At the ML-DFT (r2SCAN) level, the FeB₄–α-Ga₂O₃(0001) interface shows an interface energy of 0.74 J/m².
According to ML-DFT (r2SCAN), the Nb₅Te₄–InGaP₂(001) interface has an interface energy of 0.40 J/m².
According to ML-DFT (r2SCAN), the TaSi₂–CdTe(001) interface has an interface energy of 1.65 J/m².
At the ML-DFT (r2SCAN) level, the Pt₃In–Si(001) interface, with P segregated at the interface shows an interface energy of -0.96 J/m².
At the ML-DFT (r2SCAN) level, the La₂Ni₃–Si(110) interface shows an interface energy of -1.25 J/m².
At the ML-DFT (r2SCAN) level, the Mg₂La–3C-SiC(110) interface shows an interface energy of 1.47 J/m².
According to ML-DFT (r2SCAN), the TaC–AlGaAs₂(110) interface has an interface energy of 1.28 J/m².
According to ML-DFT (r2SCAN), the YZn–SiGe(110) interface has an interface energy of -0.72 J/m².
According to ML-DFT (r2SCAN), the YRh₅–Si(001) interface, with Cl segregated at the interface has an interface energy of -2.94 J/m².
At the ML-DFT (r2SCAN) level, the PtBi₂–3C-SiC(110) interface shows an interface energy of 2.03 J/m².
At the ML-DFT (r2SCAN) level, the TiAl₃–AlGaAs₂(001) interface shows an interface energy of 0.95 J/m².
At the ML-DFT (r2SCAN) level, Ca2N on Si(110), with segregated In shows an interface energy of 0.08 J/m².
At the ML-DFT (r2SCAN) level, the Sn–O-terminated diamond(001) interface shows an interface energy of -2.00 J/m².
At the ML-DFT (r2SCAN) level, the YPb₃–BeTe(110) interface shows an interface energy of -0.27 J/m².
At the ML-DFT (r2SCAN) level, the HfNi₂Si₂–GaP(001) interface shows an interface energy of 0.95 J/m².
According to ML-DFT (r2SCAN), the CoSi–ZnS(110) interface has an interface energy of 2.08 J/m².
At the ML-DFT (r2SCAN) level, ScH2 on AlN(0001) shows an interface energy of 1.64 J/m².
According to ML-DFT (r2SCAN), the ZrTe₃–diamond(110) interface has an interface energy of 3.97 J/m².
According to ML-DFT (r2SCAN), the ScH₂–H-terminated diamond(001) interface has an interface energy of 1.46 J/m².
According to ML-DFT (r2SCAN), HfGe2 on O-terminated diamond(110) has an interface energy of -3.22 J/m².
At the ML-DFT (r2SCAN) level, the Nb₃In–InAlAs₂(001) interface shows an interface energy of 0.43 J/m².
According to ML-DFT (r2SCAN), NbCrN on 6H-SiC(0001) has an interface energy of 0.42 J/m².
According to ML-DFT (r2SCAN), the HfOs–SiGe(001) interface has an interface energy of 1.09 J/m².
According to ML-DFT (r2SCAN), the YGa₂–AlGaAs₂(110) interface has an interface energy of 0.40 J/m².
According to ML-DFT (r2SCAN), YIn3 on AlP(110) has an interface energy of 0.61 J/m².
At the ML-DFT (r2SCAN) level, the ZrRuSi–AlGaSb₂(110) interface shows an interface energy of 0.96 J/m².
According to ML-DFT (r2SCAN), MnSi on InGaP2(001) has an interface energy of 1.87 J/m².
At the ML-DFT (r2SCAN) level, the Ca–InP(001) interface shows an interface energy of -3.19 J/m².
At the ML-DFT (r2SCAN) level, ZrGe on CdSe(10-10) shows an interface energy of -0.03 J/m².
According to ML-DFT (r2SCAN), PtAl2 on Si(110) has an interface energy of 0.98 J/m².
At the ML-DFT (r2SCAN) level, the ScPd–Si(110) interface, with F segregated at the interface shows an interface energy of -0.96 J/m².
At the ML-DFT (r2SCAN) level, the Ni₃B–diamond(111) interface shows an interface energy of 3.47 J/m².